Estimates, from a fitted model

Columns: ML-estimated ΔH_f [eV/atom]; ML-estimated melting temperature [K]
LiGa4, -0.19, 620
C2/c Zn2S3O8, -1.50, 746
FeF, -1.75, 1302
Ag2TeO4, -0.75, 982
P6/mmm LiTe2, -0.52, 800
Fe3Hf5, -0.23, 1778
Pt2Sc, -1.01, 2149
Ag3As, 0.03, 915
TeMoO6, -1.48, 1177
CsAgH3I5, -0.57, 423
NaSF5, -2.08, 346
MgIn3, -0.11, 601
YAl2Fe, -0.43, 1447
CoBr, -0.48, 899
GaH3, 0.17, 233
Ag3SbSe3, -0.18, 744
Ba5SmMn5, 0.03, 915
Fd-3m Cr2Fe, 0.06, 1742
Ag3H14N2F11, -1.26, 385
Gd5Mg24, -0.08, 1022
Yb6Ru2S13, -1.65, 1653
Ca2F15O3Sm3Zn4, -3.49, 1324
Mn0.2Co0.8PtSi, -0.57, 1384
Mn3.73Ge0.27, -0.08, 1472